# Neural-network predictions for known or invented materials (not first-principles results)

Sc(ClO3)3 [P63] was studied in ML-r2SCAN shifted to the HSE06 gap, where its direct-transition absorption onset at α = 1 × 10⁴ cm⁻¹ equals 6.2 eV.